# ML estimates for materials that may not exist

Ni9HfGe2(102) slab (#123)
functional: an ML model of the study of adsorption in HSE06+D4 (starting from r2SCAN's structures)
HSE06+D4 adsorption energy of hydrogen: -1.23 eV

Ba2PdAuIn4 (Amm2)
functional: ML-r2SCAN meta-GGA
Drude plasma energy ħΩ_p: 3.72 eV

GaAs0.5625Sb0.4375/Al0.6875Ga0.3125As0.9375P0.0625 on GaAs(001)
functional: ML-HSE06 + SOC
remark: this method failed a lab check
valence band offset E_v(GaAs0.5625Sb0.4375) − E_v(Al0.6875Ga0.3125As0.9375P0.0625): 1.04 eV

amorphous SiSrON (31.1 at.% Si, 5.5 at.% Sr, 55.2 at.% O and 8.3 at.% N)
functional: ML-r2SCAN+rVV10
remark: a learned potential made the glass
dens.: 2.75 g/cc

InSc3S6 (#146), substitutional Sm on the In site, under the most favorable growth conditions for the defect
functional: ML-r2SCAN with HSE06 band edges
remark: further charges may be stable
formation energy ΔE_f with the Fermi level at the center of the bandgap: 0.34 eV

FeLaSb2(001) slab (#129)
functional: ML-r2SCAN meta-GGA
work function Φ: 4.57 eV

LaPdAs (I41md)
functional: ML-PBEsol + SOC
intrinsic resistivity at 300 K: 90 μΩ-cm

BaCdH2I2 (#99)
functional: ML-HSE06 hybrid DFT
estimated energy gap: 3.42 eV